A fitted model's guesses for real and hypothetical materials (not calculations)

ML-DFT-r2SCAN gives CdTa2N4 (Fd-3m) a mean electron mass of 0.3 m_e.
ML-r2SCAN+U+rVV10 predicts that C2H6MnO6Te (Fddd) has a mean electron mass of 3 m_e.
ML-r2SCAN+rVV10 predicts that SrBr2 (C2/c) has a mean electron mass of 0.4 m_e.
ML-DFT-r2SCAN predicts that Cs1 Mo2 O8 Pr1 (P$\bar{1}$) has a mean electron mass of 7 m_e.
ML-DFT-r2SCAN gives Sc3WN5 (C2/m) a mean electron mass of 0.9 m_e.
ML-r2SCAN+U gives Ca3SeO4 (Pmmm) a mean electron mass of 0.5 m_e.
ML-r2SCAN+U gives Tl$_{2}$Mn(SeO$_{4}$)$_{2}$·6H$_{2}$O (P2$_{1}$/c) a mean electron mass of 0.8 m_e.
ML-DFT-r2SCAN gives Rb3LuF6 (C2/m) a mean electron mass of 0.6 m_e.
ML-r2SCAN+rVV10 predicts that C$_{7}$H$_{9}$CuIN (C2/c) has a mean electron mass of 4 m_e.
ML-DFT-r2SCAN predicts that Br1 Ce3 Cl3 F4 Ga1 (P$\bar{3}$m1) has a mean electron mass of 20 m_e.
ML-r2SCAN+U predicts that F12 Ni1 Pd1 Pt2 (Pna2$_{1}$) has a mean electron mass of 6 m_e.
ML-r2SCAN+rVV10 predicts that Ag1 Ga1 Sn1 Te4 Y1 (P$\bar{1}$) has a mean electron mass of 0.5 m_e.
ML-r2SCAN+U gives Zn2Ni3O8 (P-1) a mean electron mass of 1.9 m_e.
ML-r2SCAN+rVV10 predicts that Al1 Fr1 H8 Si4 (P4/n) has a mean electron mass of 0.6 m_e.
ML-DFT-r2SCAN predicts that NaScTi2O6 (R3) has a mean electron mass of 6 m_e.
ML-r2SCAN+rVV10 gives Ag2 Rb2 Se4 Th1 (C2/m) a mean electron mass of 0.6 m_e.
ML-r2SCAN+rVV10 predicts that Tb2In2SnSe7 (Cmc21) has a mean electron mass of 0.5 m_e.
ML-DFT-r2SCAN gives Hg1 O3 Zr1 (Pnma) a mean electron mass of 0.4 m_e.
ML-r2SCAN+rVV10 predicts that F1 H13 O4 S1 Si17 (P$\bar{1}$) has a mean electron mass of 1.9 m_e.
ML-r2SCAN+rVV10 predicts that Hg1 La1 Rb1 Se3 (Cc) has a mean electron mass of 0.3 m_e.
ML-r2SCAN+rVV10 predicts that Li2CdSiSe4 (P21) has a mean electron mass of 0.3 m_e.
ML-DFT-r2SCAN gives Ba1 O24 P6 Ti4 (P$\bar{1}$) a mean electron mass of 22 m_e.
ML-r2SCAN+rVV10 predicts that Br4 Ca1 K1 Li1 (I4mm) has a mean electron mass of 0.5 m_e.
ML-DFT-r2SCAN predicts that Al1 F5 Zn1 (Immm) has a mean electron mass of 0.5 m_e.
ML-DFT-r2SCAN gives Ag1 F6 Fr2 In1 (Fm$\bar{3}$m) a mean electron mass of 0.4 m_e.
ML-r2SCAN+rVV10 gives Mn1 Na2 Se4 Sn1 (I$\bar{4}$) a mean electron mass of 0.5 m_e.
ML-r2SCAN+rVV10 gives Au2 K1 O2 Rb1 (Amm2) a mean electron mass of 0.8 m_e.
ML-r2SCAN+rVV10 gives Br6 Rb2 Ru1 (I4/mmm) a mean electron mass of 5 m_e.
ML-DFT-r2SCAN predicts that RbInTeSe (Ima2) has a mean electron mass of 0.3 m_e.
ML-DFT-r2SCAN predicts that Ag1 Na3 S2 Se6 Y4 (P3m1) has a mean electron mass of 0.7 m_e.
ML-r2SCAN+U gives Co1 O6 Sr2 W1 (C2/m) a mean electron mass of 2.2 m_e.
ML-DFT-r2SCAN predicts that H10 Na1 Rb1 Sn2 (Ima2) has a mean electron mass of 0.6 m_e.